Surrogate-model predictions

Si-I, complex formed by a Ge substitutional and the vanadium interstitial | ML-estimated HSE | pairing energy for (Ge_{Si}–vanadium_{i})^•• formed from Ge_{Si}^× + vanadium_{i}^•• (energy cost of separating the pair): 0.01 eV
beta-Ga2O3 (C2/m), Re on Ga's site next to Zn on Ga's site | ML-HSE | pairing energy for (Re_{Ga}–Zn_{Ga})′ formed from Re_{Ga}^× + Zn_{Ga}′ (energy cost of separating the pair): 0.1 eV
diamond-cubic Ge (Fd-3m), interstitial H next to interstitial N | ML-HSE | pairing energy for (H_{i}–N_{i})^× formed from H_{i}^• + N_{i}′ (energy cost of separating the pair): 2.24 eV
cubic diamond (C), complex formed by a P substitutional and a Te substitutional | ML-HSE | pairing energy for (P_{C}–Te_{C})′ formed from P_{C}^× + Te_{C}^× + e⁻ (energy cost of separating the pair): 1.72 eV
α-Al2O3 (R-3c), Hf on Al's site next to interstitial Li | surrogate HSE | pairing energy for p-type limit, E_F = E_v (energy cost of separating the pair): -0.34 eV
3C-SiC (No. 216), complex formed by a Cl substitutional on C and a Sn substitutional on C | ML-predicted HSE | pairing energy for (Cl_{C}–Sn_{C})^•• formed from Cl_{C}^•• + Sn_{C}^× (energy cost of separating the pair): 0.07 eV
sinoite (Si2N2O), complex formed by a C substitutional on Si and a Lu substitutional on Si | ML-predicted HSE | pairing energy for (C_{Si}–Lu_{Si})^× formed from C_{Si}^× + Lu_{Si}^× (energy cost of separating the pair): 1.21 eV
β-Si3N4, complex formed by a C substitutional on N and the Fe interstitial | surrogate HSE | pairing energy for E_F = E_v + E_g/2 (energy cost of separating the pair): 1.4 eV
monoclinic ZrO2 (No. 14), complex formed by a La substitutional on Zr and a P substitutional on O | ML-estimated HSE | pairing energy for (La_{Zr}–P_{O})^•••• formed from La_{Zr}′ + P_{O}^••••• (energy cost of separating the pair): 1.46 eV
wurtzite AlN, complex formed by a Br substitutional on N and a S substitutional on N | estimated HSE | pairing energy for (Br_{N}–S_{N})^× formed from Br_{N}^× + S_{N}^× (energy cost of separating the pair): 0.23 eV
tetragonal TiSrO3 (No. 140), complex formed by a B substitutional on Sr and a Mg substitutional on Ti | ML-predicted HSE | pairing energy for n-type limit, E_F = E_c (energy cost of separating the pair): 0.12 eV
zinc-blende GaAs, complex formed by the F interstitial and a Ga self-interstitial | surrogate HSE | pairing energy for (F_{i}–Ga_{i})^•• formed from F_{i}′ + Ga_{i}^••• (energy cost of separating the pair): 1.32 eV
rhombohedral AlLaO3, complex formed by a Ti substitutional on La and an Y substitutional on Al | ML-estimated HSE | pairing energy for (Ti_{La}–Y_{Al})^•• formed from Ti_{La}^• + Y_{Al}^• (energy cost of separating the pair): 0.51 eV
monoclinic HfO2, complex formed by a Nb substitutional on Hf and a Ta substitutional on Hf | surrogate HSE | pairing energy for neutral pair from neutral constituents (energy cost of separating the pair): 0.37 eV
hexagonal La2O3 (P-3m1), Ga on La's site next to interstitial Fe | ML-HSE | pairing energy for (Ga_{La}–Fe_{i})^•••• formed from Ga_{La}^× + Fe_{i}^•••• (energy cost of separating the pair): 0.97 eV
wurtzite ZnO (P63mc), Mo on Zn's site next to interstitial H | ML-estimated HSE | pairing energy for neutral pair from neutral constituents (energy cost of separating the pair): -0.06 eV
α-SnO, complex formed by a Hf substitutional on Sn and the vanadium interstitial | surrogate HSE | pairing energy for (Hf_{Sn}–vanadium_{i})^••• formed from Hf_{Sn}^× + vanadium_{i}^••• (energy cost of separating the pair): 0.2 eV
bixbyite In2O3 (Ia-3), Ge on In's site next to Se on O's site | ML-predicted HSE | pairing energy for (Ge_{In}–Se_{O})^••••••• formed from Ge_{In}^• + Se_{O}^•••••• (energy cost of separating the pair): -1.23 eV
ceria (CeO2) (Fm-3m), Ge on Ce's site next to Sc on Ce's site | ML-predicted HSE | pairing energy for (Ge_{Ce}–Sc_{Ce})′′′ formed from Ge_{Ce}′′ + Sc_{Ce}′ (energy cost of separating the pair): 0.05 eV
c-BN, complex formed by a C substitutional on B and a Fe substitutional on B | surrogate HSE | pairing energy for (C_{B}–Fe_{B})^× formed from C_{B}^• + Fe_{B}′ (energy cost of separating the pair): 1.31 eV
zinc-blende InP (No. 216), complex formed by an As substitutional on In and a P antisite on the In site | estimated HSE | pairing energy for (As_{In}–P_{In})^• formed from As_{In}^× + P_{In}^• (energy cost of separating the pair): 0.58 eV
GaSb-I, complex formed by a Li substitutional on Ga and a Zr substitutional on Ga | estimated HSE | pairing energy for p-type limit, E_F = E_v (energy cost of separating the pair): 0.47 eV
alpha-GaN, complex formed by a Hf substitutional on Ga and a Zr substitutional on Ga | ML-predicted HSE | pairing energy for (Hf_{Ga}–Zr_{Ga})^• formed from Hf_{Ga}^• + Zr_{Ga}^• + e⁻ (energy cost of separating the pair): -0.19 eV
monoclinic ordered Hf0.5Zr0.5O2 (No. 7), complex formed by a B substitutional on Zr and a Ca substitutional on Hf, modeled as an ordered alloy | estimated HSE | pairing energy for (B_{Zr}–Ca_{Hf})^× formed from B_{Zr}^× + Ca_{Hf}^× (energy cost of separating the pair): 1.48 eV
CuAu-I ordered In0.5Ga0.5As, complex formed by a W substitutional on In and a Zn substitutional on Ga, modeled as an ordered alloy | ML-HSE | pairing energy for neutral pair from neutral constituents (energy cost of separating the pair): 0.93 eV
rutile SnO2 (P42/mnm), Ca on Sn's site next to interstitial Fe | ML-HSE | pairing energy for (Ca_{Sn}–Fe_{i})^× formed from Ca_{Sn}′′ + Fe_{i}^•• (energy cost of separating the pair): 2.53 eV
monoclinic ZnGaInO4 (No. 10), complex formed by a Mg substitutional on In and a N substitutional on O, modeled as an ordered alloy | ML-estimated HSE | pairing energy for p-type limit, E_F = E_v (energy cost of separating the pair): 1.79 eV
cubic MgO (No. 225), complex formed by a F substitutional on O and a P substitutional on O | ML-HSE | pairing energy for (F_{O}–P_{O})^•••••• formed from F_{O}^• + P_{O}^••••• (energy cost of separating the pair): -1.42 eV
cubic Sc2O3 (Ia-3), Zn on Sc's site next to interstitial H | surrogate HSE | pairing energy for (Zn_{Sc}–H_{i})^• formed from Zn_{Sc}^× + H_{i}^• (energy cost of separating the pair): 0.46 eV
zinc-blende CdTe (F-43m), C on Te's site next to I on Te's site | ML-predicted HSE | pairing energy for (C_{Te}–I_{Te})^• formed from C_{Te}^× + I_{Te}^• (energy cost of separating the pair): 0.27 eV
cuprite Cu2O, complex formed by a N substitutional on O and a P substitutional on Cu | ML-predicted HSE | pairing energy for (N_{O}–P_{Cu})′ formed from N_{O}′ + P_{Cu}^× (energy cost of separating the pair): 0.41 eV
c-BAs, complex formed by a Ta substitutional on B and the Cl interstitial | estimated HSE | pairing energy for neutral pair from neutral constituents (energy cost of separating the pair): 1.34 eV